Estimated by a model fitted to DFT

At the estimated r2SCAN+rVV10 level, cubic perovskite-structured SrMoO3(110) covered by TiN(001) (remark: this method has passed no lab check, and failed one on pairs that react) shows a work of separation of 1.3 J/m². At the estimated r2SCAN+rVV10 level, TaB2(10-11) on a SrSe(100) substrate (remark: this method failed a lab check: work of separation) shows a work of separation of 1.1 J/m².